Machine-learning estimates (not calculations):

With an ML model of the study of adsorption in HSE06 (starting from r2SCAN+rVV10's structures), we obtain for a (111)-oriented CrAu$_{6}$O$_{8}$ surface (No. 225) an adsorption energy of COOH by HSE06 of -1.02 eV.